All values below are estimates from a machine-learned model of what the named method would give, not calculations or measurements. Some random noise has been added.

The value we adopt for the ML-predicted HSE06 binding energy Eb for neutral pair from neutral constituents (energy cost of separating the pair) of interstitial Co next to interstitial Fe in HfSiO4 (I41/amd) is 0.6 eV.
[ML-predicted HSE06] The binding energy (positive if they attract) (between neutral defects) for the complex formed by a Sb substitutional on Sn and a H substitutional on O in α-tin monoxide (P4/nmm, no. 129) is 0.43 eV.
For a system consisting of a substitutional W impurity at the Hf site adjacent to Ni in an interstitial position in zircon-type HfSiO4, the ML-predicted HSE06 binding energy (positive if they attract) (between neutral defects) is 4.4 eV.
For the binding energy for neutral defects (isolated defects minus complex) for a vacancy of S next to Hf on W's site in 2H-WS2 (P63/mmc), the ML-predicted HSE06 value is 0.6 eV.
The short answer is that the ML-predicted HSE06 pair binding energy (neutral pair from neutral constituents, positive = bound) for Nb_{Ti}–Cr_{i} in rutile (TiO2) is -0.09 eV.
With the ML-predicted HSE06 functional, the binding energy of the complex for neutral pair from neutral constituents (positive = bound) for an interstitial W atom adjacent to Cl substituting for O (W_i–Cl_O) in tetragonal hafnium(IV) silicate (I4_1/amd) works out to about -0.2 eV.
If ML-predicted HSE06 is used for a nearest-neighbor $\mathrm{Bi_{O}}$–$\mathrm{S_{O}}$ pair in beta-Ga$_{2}$O$_{3}$ (C2/m), the resulting complex binding energy (neutral defects, positive if bound) is about -1.25 eV.
